Machine-learning estimates, not calculations

When an orthorhombic Nb3B4 (001)/cubic HfRu (110) stack is calculated with estimated r2SCAN+rVV10, the work of separation is 4.63 J/m2. We ran estimated r2SCAN+rVV10 on P21/m HfTe3(001) on Fd-3m LaRu2(100) and found that its work of separation is 1.61 J/m2.